Surrogate-model predictions

4H-SiC in P63mc, Ni on Si's site next to Sc on Si's site | surrogate HSE | binding energy (positive if they attract) (Ni_Si(-2) + Sc_Si(-1) → Ni_Si–Sc_Si(-3)): -0.82 eV
Ge, O–S complex (O_{i}–S_{Ge}) | ML-predicted HSE | binding energy (positive if they attract) (Fermi level at mid-gap): 0.55 eV
quartz-type GeO2, Ni–F complex (Ni_{i}–F_{O}) | estimated HSE | binding energy (positive if they attract) (F_O(+1) + Ni_i(0) → F_O–Ni_i(+1)): 0.57 eV
GaN, vacancy–Na complex (V_{N}–Na_{Ga}) | estimated HSE | binding energy (positive if they attract) (between neutral defects): 4.78 eV
HfZrO4 in Pc, vacancy–Li complex (V_{O}–Li_{Hf}), ordered alloy structure | ML-predicted HSE | binding energy (positive if they attract) (Fermi level at mid-gap): 2.21 eV
alpha-Al2O3, Y–W complex (Y_{Al}–W_{Al}) | ML-predicted HSE | binding energy (positive if they attract) (between neutral defects): 0.21 eV
GaAs, Ni–Zr complex (Ni_{i}–Zr_{Ga}) | ML-predicted HSE | binding energy (positive if they attract) (between neutral defects): 0.14 eV
low quartz (SiO2), S–O complex (S_{O}–O_{Si}) | ML-estimated HSE | binding energy (positive if they attract) (O_Si(-1) + S_O(0) → O_Si–S_O(-1)): 2.94 eV